crystal & symmetry & case & method & remark & result \\
\hline
CoCaO₃ & Cmcm, orthorhombic & - & ML-r2SCAN+U & - & average linear thermal expansivity at T = 300 K 9 10⁻⁶/K \\
FePt(001)/LiCl(100) stack & - & - & ML-r2SCAN+rVV10 with HSE06 band edges & this method failed a lab check & Schottky barrier height for electrons 3.8 eV \\
V₂Mn₃Ca₂Ba₇O₂₀ & R-3m, rhombohedral & - & ML-r2SCAN+U & - & estimated band gap 2.6 eV \\
Pt₂Si–AlGaN₂(10-10) interface & - & - & ML-r2SCAN with HSE06 band edges & this method failed a lab check & Schottky barrier height for electrons 1.6 eV \\
C₂₈H₁₆Ni₂F₈N₂O₁₀ & P-1, triclinic & - & ML-HSE06 & - & estimated band gap 3.8 eV \\
BaO-terminated cubic perovskite-type BaTiO₃(001)/Nb(110) interface & - & - & ML-r2SCAN+rVV10 with HSE06 band edges & - & Schottky barrier height for electrons -0.1 eV \\
β-AlIn₀.₅Ga₀.₅O₃–β-Al₀.₅Ga₁.₅O₃ heterointerface, pseudomorphic on β-Al₀.₅Ga₁.₅O₃(001) & - & - & an ML model of a dielectric-dependent hybrid+SOC & this method failed a lab check & barrier height for electrons going from the first layer to the second layer 0.3 eV \\
HgSnInTe & P4/mmm, tetragonal & - & ML-r2SCAN+rVV10 & - & shear modulus of elasticity 12 GPa \\
SnSrO₂ & P2₁/c, monoclinic & temperature: 300 & ML-r2SCAN+rVV10 & - & average lattice thermal conductivity κL at 300 K without isotope scattering (Boltzmann transport equation, r2SCAN) 3.0 W/(m·K) \\
Cd2AlTaP4 & I-4 & In on Cd's site & ML-HSE06 & further charges may be stable & (0/-) defect level above the top of the valence band 2.1 eV \\
Hg₀.₂₅Mg₀.₇₅S₀.₇₅Se₀.₂₅–In₀.₃₁₂₅Al₀.₃₇₅Ga₀.₃₁₂₅As heterointerface, pseudomorphic on AlP(001) & - & - & ML-HSE06+SOC & this method failed a lab check & barrier height for holes going from the first layer to the second layer -1.5 eV \\
TaSnAlO₆(10-12) surface & P-31c, trigonal & from the bulk band edges & ML-HSE06 & - & E_vac − E_VBM 8.9 eV \\